Estimated by a model fitted to DFT

According to ML-estimated HSE06, a complex of a C vacancy and substitutional Ga in cubic diamond (carbon) (remark: shallow levels aren't counted) has a (+/0) defect level above the top of the valence band of 0.52 eV.